Neural-network predictions for materials that may not exist

Task: estimate the ML-r²SCAN+rVV10 result for C16H12O2Cr2 (P21/c, monoclinic).
Answer: distance to the next valence band 0.00 eV

Task: estimate the ML-DFT-r2SCAN result for FrSc(SiO3)2 (C2/m).
Answer: distance to the next valence band 0.03 eV

Task: estimate the ML-DFT-r2SCAN result for K3Na4Si3(ClF4)F18 (Imm2, orthorhombic).
Answer: distance to the next valence band 0.06 eV

Q: What does ML-r²SCAN+rVV10 give for KNaMg2H2F4 (P4/mmm, tetragonal)?
A: The distance to the next valence band is 1.38 eV.